# Neural-network predictions for possibly hypothetical materials (not simulated directly)

Formula	Symmetry	Case	Method	Remark	Result
Ti2Sn3O10	#35	vanadium incorporated on the titanium sublattice	an ML model of the study of a defect (r2SCAN, against HSE06's band edges)	further charges may be stable	defect's formation energy in mid-gap, under the growth that favours it -0.03 eV
Mg8Sn3Ge	#221	tin vacancy (VSn), at the chemical potential limit most favorable to the defect	ML-r2SCAN with HSE06 band edges	further charges may be stable	formation energy with Fermi level in mid gap 2.05 eV